## Cu₁₀Au₂Y (Fmmm)
ML-r²SCAN results
absorption of a small sphere in water (700 to 1350 nm): 3.02 μm²/μm³

## Sr₆ON₂Cl₃ (C2/m)
ML-r²SCAN results
Debye temperature: 313 K

## Ag₇H₂₈Au₇C₁₄O₁₈ (R3m)
ML-r²SCAN+rVV10 results
vibrational free energy (100 K): 163.9 meV/atom

## ZnCuNiRu (F-43m)
ML-r²SCAN results
reflectance (dip in reflectance): 56.2 %